monolayer Sb2Te3 on TaC(100) was studied in ML-r2SCAN+rVV10, where its unrelaxed work of separation W_sep equals 0.75 J/m².
Within ML-r2SCAN meta-GGA, the (100) face of AgNaS in Pnma, orthorhombic is found to have an ionization potential (IP) of 3.72 eV.